## amorphous Dy0.6Ti0.4O1.46N0.16 on InGaAs2
ML-r2SCAN with hybrid band edges results
remark: a learned potential made the glass; this method failed a lab check; 4f levels left out
electron barrier: 2.15 eV

## amorphous Ta0.9Zr0.1O2.45 on InP
ML-r2SCAN with hybrid band edges results
remark: a learned potential made the glass; this method failed a lab check
electron barrier: 1.86 eV

## amorphous Ti0.8Nd0.2O1.9/single-layer WSe2 insulator-semiconductor interface
ML-r2SCAN with hybrid band edges results
remark: a learned potential made the glass; this method failed a lab check; 4f levels left out
electron barrier: 0.24 eV

## amorphous GaO0.33N0.78/InP insulator-semiconductor interface
ML-r2SCAN with hybrid band edges results
remark: a learned potential made the glass; this method failed a lab check
electron barrier: 0.46 eV

## amorphous B0.6Si0.4O1.7/Ge insulator-semiconductor interface
ML-r2SCAN with hybrid band edges results
remark: a learned potential made the glass; this method failed a lab check
electron barrier: 4.80 eV

## amorphous B0.8Y0.2O1.5/InAlAs2 insulator-semiconductor interface
ML-r2SCAN with hybrid band edges results
remark: a learned potential made the glass; this method failed a lab check
electron barrier: 3.09 eV

## amorphous Lu2O3 on 3C-SiC
ML-r2SCAN with hybrid band edges results
remark: a learned potential made the glass; this method failed a lab check
electron barrier: 2.71 eV

## amorphous Nb0.7Ga0.3O2.2 on GaN
ML-r2SCAN with hybrid band edges results
remark: a learned potential made the glass; this method failed a lab check
electron barrier: 1.03 eV